# Machine-learning estimates for materials that may not exist

Rb2CuSi5S12 (P4/nbm) by ML-r²SCAN → estimated band-gap energy 0.7 eV
HgIn4P4Se (R3m) by ML-HSE06 + spin-orbit coupling → m_e* 0.08 mₑ